Rough figures, taken from calculations and perturbed at random

compound, space group, system, method, remark, result
m-zirconia, -, Ga_Zr–Si_Zr complex, approximate hybrid DFT (HSE06), the host may rearrange around Ga_Zr–Si_Zr(+1), donor level (+1/0) below Ec 4.35 eV
wurtzite gallium nitride, "P6_3mc, hexagonal", Al_Ga–Cd_Ga complex, approximate hybrid DFT (HSE06), -, acceptor level (0/-1) below Ec 2.12 eV